# Neural-network predictions for materials that may not exist (not calculations)

stack of two La2C monolayers; ML-r²SCAN+rVV10 (remark: this method failed a lab check); W_sep: 0.40 J/m^2
Cs2RbCrH6 (Fm-3m, no. 225); ML-DFT-r2SCAN (remark: without LO-TO splitting); highest optical phonon frequency at Γ: 1563 cm-1
Ga0.5In0.5P/AlP grown on GaP(001); ML-HSE06 with spin–orbit coupling (remark: this method failed a lab check); conduction band step from the first layer to the second layer: -0.4 eV
TlSbTe2 (0001)/hexagonal Si3N4 (10-10) junction; ML-r²SCAN+rVV10 (remark: this method failed a lab check); ideal work of separation: 1.0 J/m^2
TiRu5Si4 (P4/mmm); ML-DFT-r2SCAN; bulk modulus: 267 GPa
ZnBe3Se4 (I-42m); ML-r²SCAN+rVV10; bulk modulus: 79 GPa
CoNiIrGa(110) slab (F-43m, no. 216); ML-DFT-r2SCAN; WF: 5.0 eV
glassy 59SnO2-22WO3-19GeO2 (mol%); ML-r²SCAN+rVV10 (remark: a learned potential made the glass); formation energy: -1.8 eV per atom